Rough figures, taken from calculations and perturbed at random

At the approximate HSE06 level, Sc substituting for Hf paired with interstitial Li in monoclinic HfO2 shows a neutral complex dissociation energy of 5.24 eV.
According to approximate HSE06, a nearest-neighbor pair of interstitial F and Mg in place of one Zr atom in monoclinic ZrO2 [P21/c] (remark: Mg_Zr–F_i can rearrange into a lower defect; F_i can rearrange into a lower defect) has a binding energy of the complex formed via Mg_Zr(-2) + F_i(-1) → Mg_Zr–F_i(-3) of 0.3 eV.
According to approximate HSE06, the B_Ga-Cd_Ga complex in wurtzite GaN has a charge-conserving binding energy for B_Ga(+1) + Cd_Ga(0) → B_Ga–Cd_Ga(+1) of 0.56 eV.
According to approximate HSE06, a complex of the H_i defect and In on the Ge sublattice at nearest-neighbour separation in germanium has an equilibrium binding energy at the valence band's top of 0.46 eV.
According to approximate HSE06, the V_O-H_i pair in bixbyite In2O3 has an energy released by the reaction v_O(+2) + H_i(+1) → v_O–H_i(+3) of -0.21 eV.
At the approximate HSE06 level, the Mg_Si substitutional defect directly beside an extra Cu atom between lattice sites in α-quartz SiO2 [P3221] (remark: Mg_Si–Cu_i(+1) can rearrange into a lower defect; Mg_Si–Cu_i can rearrange into a lower defect; the host may rearrange around Mg_Si(0)) shows a pair binding energy (Mg_Si(0) + Cu_i(+1) → Mg_Si–Cu_i(+1)) of 2.88 eV.
At the approximate HSE06 level, the Be_B-H_i complex in zinc-blende BAs shows a binding energy when E_F lies at the valence band's top of 0.88 eV.
According to approximate HSE06, a complex of the H interstitial and the V_Ga defect at nearest-neighbour separation in zinc-blende GaAs (remark: v_Ga–H_i can rearrange into a lower defect; v_Ga can rearrange into a lower defect) has a pair binding energy at total charge -1 of 1.54 eV.
According to approximate HSE06, the Mg_Si substitutional defect and the Ti-on-Si substitution side by side in 4H-SiC has an association energy for Mg_Si(+1) + Ti_Si(0) → Mg_Si–Ti_Si(+1) of -0.65 eV.
At the approximate HSE06 level, a Ga atom occupying a Sn site next to a Zn atom occupying a Sn site in cassiterite (SnO2) shows an energy released by the reaction Ga_Sn(-1) + Zn_Sn(-1) → Ga_Sn–Zn_Sn(-2) of 0.28 eV.
According to approximate HSE06, Al on Si's site next to a vacancy of N in β-Si3N4 has a fixed-charge binding energy for Al_Si(-1) + v_N(+3) → Al_Si–v_N(+2) of 2.78 eV.
At the approximate HSE06 level, a Sr atom occupying a Hf site next to the O vacancy in HfZrO4 [Pc] (an ordered alloy) shows a fixed-charge binding energy for Sr_Hf(-2) + v_O(+1) → Sr_Hf–v_O(-1) of 1.41 eV.
At the approximate HSE06 level, the Mg_Al-Mg_Al pair in alpha-Al2O3 shows a binding energy, neutral complex from neutral partners of 0.7 eV.
According to approximate HSE06, a complex of the C_Si substitutional defect and the V_Si defect at nearest-neighbour separation in diamond cubic Si [Fd-3m] has a binding energy in the neutral charge state of 0.45 eV.
At the approximate HSE06 level, the Ti_Hf-V_O pair in hafnon (HfSiO4) shows a binding energy of the pair in charge state +2 of 0.44 eV.
At the approximate HSE06 level, a vacancy of O next to a vacancy of O in α-BeO shows a binding energy for all-neutral constituents of 0.14 eV.